# Output of a DFT surrogate for real and hypothetical materials

Fe8 Sb1 (space group I4/mmm), (210) slab / ML-r2SCAN / γ_surf 1.89 J/m^2
O1 Si1 Ti3 (space group Cmcm), (112) slab / ML-r2SCAN / γ_surf 1.91 J/m^2
Ba1 F3 Na3 O1 (space group P4/mmm), (112) slab / ML-r2SCAN / γ_surf 0.48 J/m^2
B2 Co2 Y1 (space group C2/c), (20-1) slab / ML-r2SCAN / γ_surf 2.19 J/m^2